These calculated values have been blurred a little, so none is exact.

Approximate r2SCAN (VASP, cutoff ev: 450, mesh ang: 32) | a Σ11(113) grain boundary in Co with O in hole 1 | ΔE_seg per defect | -0.43 eV
The ΔE_seg per defect that approximate r2SCAN (Ansatz, relaxing) assigns to a (20-21) grain boundary in Ru with O in hole 1 and C in hole 3 and O for its roomy atom is -1.43 eV.
For the (11-21) ruthenium grain boundary containing an interstitial oxygen impurity in cavity 2, approximate r2SCAN (Ansatz, on a learned potential's structure, mesh ang: 32) gives the ΔE_seg per defect as about -0.50 eV.
Going by approximate r²SCAN, the ΔE_seg per defect for the Ru(10-13) GB in a 2× supercell with one S_Ru at the expanded site and another at the compressed site should be about -0.27 eV.
